Estimates, from a fitted model

Each compound, then its ML-estimated refractive index
Br₆Rb₂S is 2.28
K0.4Na0.6TlO is 2.33
CrNF3 is 1.59
Bi₄Se₇Sr is 4.56
F₂H₁₂Sr₇ (No. 174) is 1.83
Ca3MoN4 is 2.29
AlBi₃O₉Se is 2.17
Cs2Ca2Cr3O12 is 1.81
V₁.₅P₀.₅O₅ is 2.19
BaH₆O₈S₂ is 1.55
AlTl3Fe3S6 is 2.73
Cd₂K₂O₁₂Se₃ is 1.65
CoH₂Sb₅Se is 3.72
Br₃Ca₃Cl₁₂PTc₃ is 1.89
B₂InS₆Sc is 2.54
Sr5Ru2N4O3 is 2.47